ML estimates for real and hypothetical materials:

When Li<sub>6</sub>Be<sub>6</sub>Cu<sub>3</sub>Bi<sub>4</sub>B<sub>8</sub>O<sub>30</sub> [C2/c] is calculated with ML-DFT-r2SCAN, the bulk modulus B is 106 GPa.
We ran ML-r2SCAN+U on AuRh<sub>2</sub>GaO<sub>6</sub> [C2/m] and found that its estimated energy band gap is 0.74 eV.
When Cd migration by the vacancy mechanism in Cd8Se7S [F-43m] (charge: 2, path: the easiest) is calculated with ML-r2SCAN on a learned potential's paths, the diffusion energy barrier is 0.91 eV.
When GeSbTe(01-16) [P3m1] is calculated with ML-r2SCAN+rVV10, the specific surface energy is 0.42 J m-2.
We ran ML-r2SCAN with HSE06 band edges on the interface between Zr and 3C-SiC(110) (remark: this method failed a lab check) and found that its electron barrier height is 0.48 eV.
We ran ML-r2SCAN+U on the (110) surface of ZnCoF5 [P-1] and found that its valence band maximum below the vacuum level is 9.13 eV.
We ran ML-DFT-r2SCAN on PtZr<sub>6</sub>N<sub>4</sub>(131) [Cmcm] and found that its electron work function is 3.19 eV.
We ran ML-r2SCAN+rVV10 on RuAl(110) on TaB(101) (CrB structure) (remark: this method failed a lab check) and found that its work of interfacial separation per unit area is 4.35 J m-2.
We ran ML-DFT-HSE06 on RbLuCoO<sub>3</sub> [Cmcm] and found that its ε<sub>∞</sub> is 3.44.
We ran ML-DFT-HSE06 on oxygen on the arsenic site in Ga<sub>7</sub>AlAs<sub>8</sub> [F-43m] (remark: further charges may be stable) and found that its transition level ε(0/-) measured from the VBM is 0.98 eV.
We ran ML-DFT-r2SCAN on the (100) surface plane of zirconium(IV) nitride (Zr<sub>3</sub>N<sub>4</sub>) [I-43d] (from the bulk band edges) and found that its valence band maximum below the vacuum level is 3.48 eV.
We ran ML-DFT-r2SCAN on LuTa8Co6Ni5Ru2 [I-43m] and found that its plasma energy is 1.84 eV.
When BiNbO<sub>4</sub>(010)/GaP(110) is calculated with ML-r2SCAN+rVV10 with HSE06 band edges, the VBO (BiNbO<sub>4</sub> − GaP) is -1.80 eV.
When silicon on the silver site in Rb<sub>4</sub>Ag<sub>2</sub>BiSb [P1] is calculated with ML-r2SCAN+rVV10 with HSE06 band edges (remark: further charges may be stable), the transition level ε(+/0) measured from the VBM is 0.87 eV.
We ran ML-DFT-r2SCAN on amorphous Nb52Al31Hf17 oxide (remark: a learned potential made the glass) and found that its zero-frequency dielectric constant is 16.7.
When amorphous Ti75Fe25 oxide is calculated with ML-r2SCAN with HSE06's shift (remark: a learned potential made the glass; this method failed a lab check), the estimated Tauc gap energy E<sub>T</sub> is 3.91 eV.
When the (11-20) surface of BaAl6In3CuP10 [P3m1] is calculated with ML-DFT-r2SCAN, the valence band maximum below the vacuum level is 4.87 eV.
We ran ML-DFT-r2SCAN on YAs<sub>5</sub>O<sub>12</sub> [R-3m] (remark: without LO-TO splitting) and found that its highest phonon wavenumber at q = 0 (without LO–TO splitting) is 932 cm-1.
When Na<sub>2</sub>Cd<sub>3</sub>S<sub>6</sub>(001) [P-4m2] is calculated with ML-r2SCAN+rVV10, the valence band maximum below the vacuum level is 3.89 eV.
When ZnSi(BO3)2 [R-3] is calculated with ML-DFT-r2SCAN, the m<sub>h</sub> is 2.07 m_e.
When Im-3m Na(110) on I-42m Ag2ZnSnS4(001) is calculated with ML-r2SCAN+rVV10 with HSE06 band edges (remark: this method failed a lab check), the electron barrier height is 0.04 eV.
When TiCrSb8Se10S [P321] (at 300 K) is calculated with ML-r2SCAN+rVV10, the isotopically pure lattice thermal conductivity is 0.84 W/(m K).
When V<sub>2</sub>NiTe<sub>6</sub> [C2/m] is calculated with ML-r2SCAN+rVV10, the plasma energy is 2.01 eV.
When the interface between YCu<sub>2</sub> and CdZnTe<sub>2</sub>(110) is calculated with ML-DFT-r2SCAN, the interface energy per unit area is -0.59 J m-2.
We ran ML-DFT-r2SCAN on amorphous Fe<sub>46</sub>Co<sub>44</sub>Zr<sub>10</sub> (remark: a learned potential made the glass) and found that its per-atom formation energy is 0.02 eV per atom.
We ran ML-DFT-r2SCAN on Tb<sub>2</sub>Pd<sub>2</sub>In [C222<sub>1</sub>] and found that its heat of formation is -0.92 eV per atom.
We ran ML-r2SCAN+rVV10 on the (0001) surface of As3LaAl4 [R-3m] and found that its specific surface energy is 0.78 J m-2.
We ran ML-DFT-r2SCAN on V<sub>12</sub>GaSn<sub>3</sub>(100) [Pmmm] and found that its electron work function is 4.16 eV.
We ran ML-r2SCAN+rVV10 with HSE06 band edges on Pnma CuSbS2(100) on P-43m Cu3NbS4(110), fit 2 and found that its VBO (CuSbS<sub>2</sub> − Cu<sub>3</sub>NbS<sub>4</sub>) is 0.31 eV.
We ran ML-r2SCAN with HSE06 band edges on HfSn on InGaP2(110) (remark: this method failed a lab check) and found that its electron barrier height is 0.74 eV.
When Ta<sub>3</sub>W<sub>5</sub>(110) [Im-3m] is calculated with ML-RPBE, the RPBE-calculated hydrogen adsorption energy ΔE_H* is -0.78 eV.
When AgMo6Sb6 [C2/m] is calculated with ML-r2SCAN+D4, the modulus of rigidity is 41.6 GPa.